amorphous Mg0.7Sc0.3O1.15 on Si; ML-r2SCAN with hybrid band edges (remark: a learned potential made the glass; this method failed a lab check); electron barrier 1.62 eV
a-HfO1.71N0.19–4H-SiC interface; ML-r2SCAN with hybrid band edges (remark: a learned potential made the glass; this method failed a lab check); electron barrier 0.63 eV
a-La0.8Hf0.2O1.37N0.15–MoS2 monolayer interface; ML-r2SCAN with hybrid band edges (remark: a learned potential made the glass; this method failed a lab check); electron barrier 3.23 eV
a-Si3N4–MoS2 monolayer interface; ML-r2SCAN with hybrid band edges (remark: a learned potential made the glass; this method failed a lab check); electron barrier 1.77 eV